Machine-learning estimates, not calculations

compound  symmetry  system  functional  result
2H-MoS2  P63/mmc  Ge on Mo's site next to O on S's site  surrogate HSE06  association energy (Fermi level at the valence band maximum, > 0 is attractive) 0.12 eV
tetragonal GeO2  -  Cr-C pair (Cr_i–C_O)  ML-estimated HSE06  association energy (C_O••••• + Cr_i••• -> (C_O–Cr_i)••••••••, > 0 is attractive) -2.36 eV
InP  -  P-As pair (P_In–As_In)  surrogate HSE06  association energy (As_In× + P_In× -> (As_In–P_In)×, > 0 is attractive) 0.57 eV
monoclinic HfO2  P21/c  Sc on Hf's site next to interstitial K  ML-HSE06  association energy (Sc_Hf′ + K_i• -> (Sc_Hf–K_i)×, > 0 is attractive) 0.55 eV
3C-SiC  -  Fe-Al pair (Fe_i–Al_Si)  ML-HSE06  association energy (Al_Si× + Fe_i•• -> (Al_Si–Fe_i)••, > 0 is attractive) 1.46 eV
Si  -  O-Ni pair (O_i–Ni_i)  ML-estimated HSE06  association energy (Fermi level at the conduction band minimum, > 0 is attractive) 0.36 eV
ZnO  -  Li-Ga pair (Li_i–Ga_Zn)  ML-HSE06  association energy (Fermi level at the conduction band minimum, > 0 is attractive) -0.56 eV
GaN  -  Ti-Mo pair (Ti_Ga–Mo_Ga)  ML-estimated HSE06  association energy (Mo_Ga••• + Ti_Ga• -> (Mo_Ga–Ti_Ga)••••, > 0 is attractive) -1.37 eV
monoclinic Ga2O3  -  Be-As pair (Be_Ga–As_O)  ML-estimated HSE06  association energy (Fermi level in the middle of the gap, > 0 is attractive) 1.57 eV
β-Si3N4  P63/m  complex formed by vanadium in an interstitial position and a substitutional Al impurity at the Si site  ML-estimated HSE06  association energy (Al_Si′ + vanadium_i•• -> (Al_Si–vanadium_i)•, > 0 is attractive) 1.55 eV
monoclinic ZrO2  P21/c  Sr on Zr's site next to interstitial vanadium (V, which isn't a vacancy)  ML-estimated HSE06  association energy (Sr_Zr′′ + vanadium_i× -> (Sr_Zr–vanadium_i)′′, > 0 is attractive) 0.39 eV
bixbyite In2O3  -  B-As pair (B_In–As_In)  surrogate HSE06  association energy (As_In•• + B_In× -> (As_In–B_In)••, > 0 is attractive) 0.58 eV
HfZrO4  Pc  Sc on Hf's site next to Y on Hf's site, an ordered alloy  ML-predicted HSE06  association energy (Sc_Hf• + Y_Hf× -> (Sc_Hf–Y_Hf)•, > 0 is attractive) 0.96 eV
zinc-blende GaAs  F-43m  Ge on Ga's site next to S on As's site  ML-predicted HSE06  association energy (Fermi level at the valence band maximum, > 0 is attractive) -0.58 eV
zincblende Si0.5Ge0.5  -  Se-Ga pair (Se_Ge–Ga_Ge), ordered alloy phase  surrogate HSE06  association energy (Ga_Ge′ + Se_Ge× -> (Ga_Ge–Se_Ge)′, > 0 is attractive) 0.2 eV
2H-WSe2  -  K-C pair (K_i–C_i)  estimated HSE06  association energy (C_i•• + K_i• -> (C_i–K_i)•••, > 0 is attractive) -0.45 eV
InGaZnO4  P2/m  Sr-Mg pair (Sr_Zn–Mg_Zn), ordered alloy phase  ML-HSE06  association energy (neutral defects, > 0 is attractive) 0.04 eV
α-Al2O3  R-3c  Li-Na pair (Li_i–Na_Al)  ML-estimated HSE06  association energy (Na_Al× + Li_i• -> (Na_Al–Li_i)•, > 0 is attractive) 0.62 eV
GaP  -  Re-As pair (Re_Ga–As_P)  surrogate HSE06  association energy (Fermi level in the middle of the gap, > 0 is attractive) 0.28 eV
α-quartz SiO2  P3221  C on O's site next to Ca on Si's site  ML-predicted HSE06  association energy (C_O• + Ca_Si× -> (C_O–Ca_Si)•, > 0 is attractive) 7.17 eV
rutile SnO2  P42/mnm  Ge-Fe pair (Ge_Sn–Fe_Sn)  ML-HSE06  association energy (Fe_Sn• + Ge_Sn× -> (Fe_Sn–Ge_Sn)•, > 0 is attractive) 0.1 eV
2H-WS2  P63/mmc  Na on W's site next to Si on W's site  ML-HSE06  association energy (Na_W′ + Si_W× -> (Na_W–Si_W)′, > 0 is attractive) 1.22 eV
fluorite CaF2  -  Al-Al pair (Al_Ca–Al_Ca)  estimated HSE06  association energy (neutral defects, > 0 is attractive) 1.64 eV
Ge  -  Cr-S pair (Cr_i–S_Ge)  ML-estimated HSE06  association energy (S_Ge• + Cr_i• -> (S_Ge–Cr_i)••, > 0 is attractive) 0.95 eV